Eu2MoO6 [#150], (11-21)-oriented surface by ML-r²SCAN+rVV10 -> surface energy γ 1.04 J m-2
Au7PdAl2 [#6], (10-2)-oriented surface by ML-DFT (r2SCAN) -> surface energy γ 0.96 J m-2
Ta4TcN3 [#187], (20-21)-oriented surface by ML-DFT (r2SCAN) -> surface energy γ 2.74 J m-2
arsenic trioxide [#12], (20-1)-oriented surface by ML-r²SCAN+D4 -> surface energy γ 0.14 J m-2
ruthenium disulfide [#58], (011)-oriented surface by ML-DFT (r2SCAN) -> surface energy γ 1.21 J m-2
Ca2PCl [R-3m], (01-12) surface by ML-DFT (r2SCAN) -> surface energy γ 0.55 J m-2
NaAgHfSe3 [P21/m], (21-1) surface by ML-r²SCAN+rVV10 -> surface energy γ 0.51 J m-2
LaCaO4Cl [#154], (0001)-oriented surface by ML-DFT (r2SCAN) -> surface energy γ 0.38 J m-2
La2GaIrO6 [#14], (011)-oriented surface by ML-DFT (r2SCAN) -> surface energy γ 1.47 J m-2
SrPtSe [#198], (210)-oriented surface by ML-RPBE -> surface energy γ 0.42 J m-2
Na3HoSi2O7 [#176], (10-10)-oriented surface by ML-DFT (r2SCAN) -> surface energy γ 0.97 J m-2
TaTiMnCo6W [#129], (101)-oriented surface by ML-DFT (r2SCAN) -> surface energy γ 2.77 J m-2